Surrogate-model predictions

LaAsTe (001) with a cubic ZnS (111)B overlayer by surrogate r2SCAN+rVV10 → interfacial work of separation 1.2 J m-2
P21/m HfTe3(001) on P3121 IrGe4(10-11) by surrogate r2SCAN+rVV10 → interfacial work of separation 0.5 J m-2
V (110) on top of Ca-terminated CaTiO3 (010) by surrogate r2SCAN+rVV10 (remark: this method failed a lab check: a work of adhesion's change between two substrates) → interfacial work of separation 1.7 J m-2
La (111) on top of TiSi (001) by surrogate r2SCAN+rVV10 (remark: this method has passed no lab check, and failed one on pairs that react) → interfacial work of separation 2.5 J m-2
P63/mcm Zr5Al3C(10-10) on Pm-3m ScPt3(110) by surrogate r2SCAN+rVV10 → interfacial work of separation 4.8 J m-2
CuAu (101) on top of VSi-terminated V3Si (001) by surrogate r2SCAN+rVV10 (remark: this method has passed no lab check, and failed one on pairs that react) → interfacial work of separation 3.4 J m-2
Y6WO12 (10-11) with a TiIr3 (110) overlayer by surrogate r2SCAN+rVV10 (remark: this method failed a lab check: work of separation) → interfacial work of separation 2.1 J m-2
C2/c Pd5B2(100) on F-43m SiGe(110) by surrogate r2SCAN+rVV10 (remark: this method failed a lab check: work of separation) → interfacial work of separation 2.8 J m-2